Properties predicted by machine learning for materials that may not exist (not calculations)

We ran ML-r2SCAN+rVV10 on glassy (Nb2O5)0.29(SiO2)0.439(TeO2)0.271 (remark: a learned potential made the glass) and found that its density is 3.86 g/cm³.

We ran ML-r2SCANh on monoclinic CaSn2S4 [P2_1/m, #11] (remark: without LO-TO splitting) and found that its highest zone-center phonon frequency is 345 cm⁻¹.

We ran ML-r2SCAN on monoclinic Zr3NbCrFe3Co4 [C2/c, #15] and found that its bulk modulus is 149 GPa.

When RbNaMnTe2 [I-4m2] is calculated with ML-r2SCAN+rVV10, the shear modulus is 10.6 GPa.

When P63/mmc Tm(10-11) on I4/mmm Ba4As2O(001) is calculated with ML-r2SCAN+rVV10 with HSE06 band edges (remark: this method failed a lab check; 4f levels left out), the electron barrier is -0.21 eV.

When the (11-20) surface of LiGdS2 [R-3m] is calculated with ML-RPBE, the adsorption energy of N by RPBE is 1.76 eV.

We ran ML-HSE06 on Lu3Si2O8Cl [P63cm] and found that its estimated band gap is 6.23 eV.

We ran ML-r2SCAN on amorphous Al53Y32Ta15 oxide (remark: a learned potential made the glass) and found that its formation energy is -3.32 eV/atom.

We ran ML-HSE06 + spin-orbit coupling on a SiSn (Sn fraction 0.125)/SiGe (Ge fraction 0.3125) heterostructure on Si0.75Ge0.25(110) (remark: this method failed a lab check) and found that its hole barrier from the first layer into the second is 0.19 eV.

When a Ta (110) coating on rutile-type GeO2 (101) is calculated with ML-r2SCAN+rVV10 with HSE06 band edges, the electron barrier is 0.37 eV.

We ran ML-r2SCAN on a hexagonal V2Si5C5(0001) slab [P6_3/mmc, #194] and found that its surface energy is 1.76 J/m².

When Gd2OSe2 [Immm] is calculated with ML-r2SCAN, the formation energy is -2.70 eV per atom.